Estimates for ideal, clean interfaces

{"formula": "Fm-3m ThSe(100) on Pm-3m BaSnO3(100)", "xc": "surrogate r²SCAN+rVV10", "remark": "this method failed a lab check: work of separation", "work of separation W_sep [J m⁻²]": 4.14}
{"formula": "tetragonal AlInAs₂(112) [zincblende (110)]/tetragonal AlInP₂(100) [zincblende (110)]", "xc": "surrogate r²SCAN+rVV10", "work of separation W_sep [J m⁻²]": 1.93}
{"formula": "cubic ZnAl₂O₄(110)/monoclinic Ca₃WO₆(101̄)", "xc": "surrogate r²SCAN+rVV10", "work of separation W_sep [J m⁻²]": 2.48}
{"formula": "P63/m Nb3S4(11-20) on P63/mmc Ru(10-10)", "xc": "surrogate r²SCAN+rVV10", "work of separation W_sep [J m⁻²]": 2.51}
{"formula": "cubic PrPt₂(111)/cubic Pt(110)", "xc": "surrogate r²SCAN+rVV10", "work of separation W_sep [J m⁻²]": 4.68}
{"formula": "cubic ScSe(100)/tetragonal RuO₂(110)", "xc": "surrogate r²SCAN+rVV10", "work of separation W_sep [J m⁻²]": 3.58}
{"formula": "Ir(001) on top of HfC(001) (rock salt structure)", "xc": "surrogate r²SCAN+rVV10", "remark": "this method has passed no lab check, and failed one on pairs that react", "work of separation W_sep [J m⁻²]": 4.12}
{"formula": "Fm-3m Pt(110) on Pn-3m Ag2O(100)", "xc": "surrogate r²SCAN+rVV10", "remark": "this method failed a lab check: work of separation", "work of separation W_sep [J m⁻²]": 2.81}
{"formula": "R-3m Bi2Te2Se(0001) on Pm-3m LaAlO3(110)", "xc": "surrogate r²SCAN+rVV10", "work of separation W_sep [J m⁻²]": 0.36}
{"formula": "hexagonal ThNi₂(101̄1)/hexagonal Sc₅Ge₃(0001)", "xc": "surrogate r²SCAN+rVV10", "work of separation W_sep [J m⁻²]": 2.37}
{"formula": "cubic NiSi₂(111)/tetragonal NbIr(110)", "xc": "surrogate r²SCAN+rVV10", "work of separation W_sep [J m⁻²]": 3.87}
{"formula": "Fm-3m Th(100) on Fm-3m TbAs(100)", "xc": "surrogate r²SCAN+rVV10", "work of separation W_sep [J m⁻²]": 2.1}
{"formula": "cubic ZrN(100)/tetragonal Zr₂Si(001)", "xc": "surrogate r²SCAN+rVV10", "work of separation W_sep [J m⁻²]": 3.29}
{"formula": "P6/mmm ScB2(10-11) on Pm-3m NbRh3(110)", "xc": "surrogate r²SCAN+rVV10", "work of separation W_sep [J m⁻²]": 4.15}
{"formula": "Pm-3m Ti3AlN(100) on I-42d CuGaSe2(110)", "xc": "surrogate r²SCAN+rVV10", "remark": "this method failed a lab check: work of separation", "work of separation W_sep [J m⁻²]": 1.64}
{"formula": "cubic TaIr₃(100)/cubic TaN(100)", "xc": "surrogate r²SCAN+rVV10", "work of separation W_sep [J m⁻²]": 4.34}
{"formula": "orthorhombic GeF₂(101)/hexagonal BeO(101̄0)", "xc": "surrogate r²SCAN+rVV10", "work of separation W_sep [J m⁻²]": 0.71}
{"formula": "cubic ZrIr₃(111)/trigonal BaMg₂Sb₂(0001)", "xc": "surrogate r²SCAN+rVV10", "remark": "this method failed a lab check: work of separation", "work of separation W_sep [J m⁻²]": 2.1}
{"formula": "cubic FeRh(100)/trigonal ZrTe₂(0001)", "xc": "surrogate r²SCAN+rVV10", "work of separation W_sep [J m⁻²]": 1.59}
{"formula": "Im-3m Mo(100) on P-3m1 ZrTe2(0001)", "xc": "surrogate r²SCAN+rVV10", "work of separation W_sep [J m⁻²]": 1.83}
{"formula": "orthorhombic InS(101)/orthorhombic ZnSiN₂(100)", "xc": "surrogate r²SCAN+rVV10", "work of separation W_sep [J m⁻²]": 1.5}
{"formula": "P63/mmc Hf2S(0001) on Fm-3m PbSe(111)", "xc": "surrogate r²SCAN+rVV10", "remark": "this method failed a lab check: work of separation", "work of separation W_sep [J m⁻²]": 2.96}
{"formula": "hexagonal AuSn(101̄1)/orthorhombic Hf₃AlN(001)", "xc": "surrogate r²SCAN+rVV10", "work of separation W_sep [J m⁻²]": 2.65}
{"formula": "Cu₃Au(111) on top of AlN(112̄0) (wurtzite structure)", "xc": "surrogate r²SCAN+rVV10", "remark": "this method failed its lab check", "work of separation W_sep [J m⁻²]": 1.63}
{"formula": "cubic LaSn₃(110)/orthorhombic FeAl₆(111)", "xc": "surrogate r²SCAN+rVV10", "work of separation W_sep [J m⁻²]": 1.57}
{"formula": "cubic Ir(100)/cubic Pt(111)", "xc": "surrogate r²SCAN+rVV10", "work of separation W_sep [J m⁻²]": 4.96}
{"formula": "hexagonal Tb(0001)/hexagonal Zr₂N₂S(0001)", "xc": "surrogate r²SCAN+rVV10", "remark": "this method failed a lab check: work of separation", "work of separation W_sep [J m⁻²]": 3.15}
{"formula": "tetragonal TaO₂(101)/trigonal Ti₂O(101̄0)", "xc": "surrogate r²SCAN+rVV10", "work of separation W_sep [J m⁻²]": 3.89}
{"formula": "rhombohedral ZnPtF₆(011̄2)/rhombohedral SrCN₂(011̄2)", "xc": "surrogate r²SCAN+rVV10", "work of separation W_sep [J m⁻²]": 0.96}
{"formula": "tetragonal In(001)/trigonal SnS₂(0001)", "xc": "surrogate r²SCAN+rVV10", "remark": "this method failed a lab check: work of separation", "work of separation W_sep [J m⁻²]": 0.44}
{"formula": "Ce(111) on top of TaC(110) (rock salt structure)", "xc": "surrogate r²SCAN+rVV10", "remark": "this method has passed no lab check, and failed one on pairs that react", "work of separation W_sep [J m⁻²]": 4.55}
{"formula": "orthorhombic ZrGe(010)/tetragonal Mo₂N(001)", "xc": "surrogate r²SCAN+rVV10", "work of separation W_sep [J m⁻²]": 3.04}